{"formula": "K2CaBr3F", "sg": "Immm", "xc": "ML-r²SCAN+rVV10", "electron band mass [mₑ]": 0.4}
{"formula": "GeMnO6SnZn", "sg": "C2/c", "xc": "ML-HSE06", "electron band mass [mₑ]": 0.3}